Al0.125Ga0.875As0.625Sb0.375/Ga0.625In0.375As interface, coherently strained to (001)-oriented GaAs | ML-HSE06 + SOC (remark: this method failed a lab check) | band offset VBM(Al0.125Ga0.875As0.625Sb0.375) − VBM(In0.375Ga0.625As): 0.3 eV
Mg0.3125Zn0.6875Se/Ga0.375Al0.625As interface, coherently strained to (110)-oriented GaAs | ML-HSE06 + SOC (remark: this method failed a lab check) | band offset VBM(Zn0.6875Mg0.3125Se) − VBM(Al0.625Ga0.375As): -0.9 eV
Ge0.125Si0.875/Ge0.21875Si0.78125 interface, coherently strained to (110)-oriented Ge | ML-HSE06 + SOC (remark: this method failed a lab check) | band offset VBM(Si0.875Ge0.125) − VBM(Si0.78125Ge0.21875): 0.0 eV
Ga0.6875Al0.3125As/In0.4375Al0.1875Ga0.375As0.5Sb0.5 interface, coherently strained to (001)-oriented In0.25Ga0.75As | ML-HSE06 + SOC (remark: this method failed a lab check) | band offset VBM(Al0.3125Ga0.6875As) − VBM(In0.4375Al0.1875Ga0.375As0.5Sb0.5): -0.7 eV
Al0.3125In0.6875As/Ga0.875In0.125As interface, coherently strained to (001)-oriented GaAs | ML-HSE06 + SOC (remark: this method failed a lab check) | band offset VBM(In0.6875Al0.3125As) − VBM(In0.125Ga0.875As): 0.0 eV
Ga0.4375Al0.5625As/Al0.1875Ga0.8125As0.75P0.25 interface, coherently strained to (001)-oriented GaAs | ML-HSE06 + SOC (remark: this method failed a lab check) | band offset VBM(Al0.5625Ga0.4375As) − VBM(Al0.1875Ga0.8125As0.75P0.25): -0.1 eV
GaSb0.0625As0.9375/In0.8125Al0.0625Ga0.125As0.5P0.5 interface, coherently strained to (001)-oriented GaAs | ML-HSE06 + SOC (remark: this method failed a lab check) | band offset VBM(GaAs0.9375Sb0.0625) − VBM(In0.8125Al0.0625Ga0.125As0.5P0.5): 0.1 eV
Al0.25Ga0.75As0.5Sb0.5/GaSb interface, coherently strained to (110)-oriented GaSb | ML-HSE06 + SOC (remark: this method failed a lab check) | band offset VBM(Al0.25Ga0.75As0.5Sb0.5) − VBM(GaSb): -0.3 eV
AlAs0.25Sb0.75/InP on InP(001) | ML-HSE06 + SOC (remark: this method failed a lab check) | band offset VBM(AlAs0.25Sb0.75) − VBM(InP): 0.7 eV
In0.75Ga0.25As/CdSe0.875Te0.125 on In0.375Ga0.625As(001) | ML-HSE06 + SOC (remark: this method failed a lab check) | band offset VBM(In0.75Ga0.25As) − VBM(CdSe0.875Te0.125): 0.5 eV
Ga0.0625In0.9375As/Al0.6875Ga0.3125As0.625Sb0.375 interface, coherently strained to (110)-oriented AlAs0.25Sb0.75 | ML-HSE06 + SOC (remark: this method failed a lab check) | band offset VBM(In0.9375Ga0.0625As) − VBM(Al0.6875Ga0.3125As0.625Sb0.375): -0.1 eV
In0.1875Al0.0625Ga0.75As/AlAs interface, coherently strained to (001)-oriented In0.4375Ga0.5625P | ML-HSE06 + SOC (remark: this method failed a lab check) | band offset VBM(In0.1875Al0.0625Ga0.75As) − VBM(AlAs): 0.6 eV
Zn0.5625Cd0.4375Se/In0.25Al0.25Ga0.5As0.5625Sb0.4375 on In0.6875Ga0.3125P(001) | ML-HSE06 + SOC (remark: this method failed a lab check) | band offset VBM(Zn0.5625Cd0.4375Se) − VBM(In0.25Al0.25Ga0.5As0.5625Sb0.4375): -1.3 eV
Ga0.1875Al0.8125As/Mg0.9375Zn0.0625S interface, coherently strained to (110)-oriented Ge | ML-HSE06 + SOC (remark: this method failed a lab check) | band offset VBM(Al0.8125Ga0.1875As) − VBM(Zn0.0625Mg0.9375S): 2.3 eV
Zn0.1875Mg0.8125Te/Zn0.1875Mg0.8125Se0.25Te0.75 on CdTe(110) | ML-HSE06 + SOC (remark: this method failed a lab check) | band offset VBM(Zn0.1875Mg0.8125Te) − VBM(Zn0.1875Mg0.8125Se0.25Te0.75): 0.0 eV
Hg0.3125Mg0.6875Se/In0.0625Al0.9375As0.875Sb0.125 on InP(001) | ML-HSE06 + SOC (remark: this method failed a lab check) | band offset VBM(Hg0.3125Mg0.6875Se) − VBM(In0.0625Al0.9375As0.875Sb0.125): -0.9 eV